Surrogate-model predictions

## beta-Si3N4, nearest-neighbor pair of zirconium in place of one silicon atom and gallium replacing a silicon atom
surrogate HSE06 results
binding energy (positive if they attract) (Ga_Si(-1) + Zr_Si(0) → Ga_Si–Zr_Si(-1)): -0.03 eV

## diamond cubic Si, Cu_i-Li_i complex
ML-estimated HSE06 results
binding energy with pair and constituents neutral: 0.41 eV

## HfO2, interstitial Mn atom with charge +2, polar orthorhombic
ML-estimated r2SCAN results
diffusion barrier: 2.64 eV

## 4H-SiC in P63mc, Be on C's site next to N on C's site
ML-HSE06 results
remark: shallow levels aren't counted
ε(0/-1) − E_V: 1.1 eV

## InGaZnO4 in P2/m, nearest-neighbor pair of a vacant In site and La replacing a Ga atom, an ordered alloy
estimated HSE06 results
complex binding energy for total charge 0: 0.96 eV

## alpha-Al2O3 in R-3c, S atom occupying an O site beside Ge replacing an Al atom
estimated HSE06 results
binding energy in the neutral charge state: 0.73 eV

## zinc-blende SiGe, Bi on Ge's site next to a vacancy of Ge, an ordered alloy
estimated HSE06 results
remark: shallow levels aren't counted
transition level below conduction band (0/-1): 0.69 eV

## hexagonal GaN, Sr on Ga's site next to Ta on Ga's site
ML-predicted HSE06 results
Fermi-level-dependent binding energy at the conduction band's bottom: 0.47 eV

## zinc-blende GaAs, Mg on Ga's site next to Sr on Ga's site
ML-predicted HSE06 results
remark: shallow levels aren't counted
+1/0 thermodynamic level (from VBM): 0 eV

## sinoite (Si2N2O), substitutional C on the Si sublattice next to an extra, interstitial Cl atom
ML-predicted HSE06 results
remark: shallow levels aren't counted
transition level above valence band (0/-1): 3.03 eV

## HfZrO4 in Pc, Al_Hf-Li_Hf complex, an ordered alloy
surrogate HSE06 results
complex binding energy, Al_Hf(-1) + Li_Hf(-1) → Al_Hf–Li_Hf(-2): 0.91 eV

## bulk hexagonal BN, single B atom replacing N and the Zr-on-B substitution side by side
ML-HSE06 results
remark: shallow levels aren't counted
transition level above valence band (+3/+1): 0.4 eV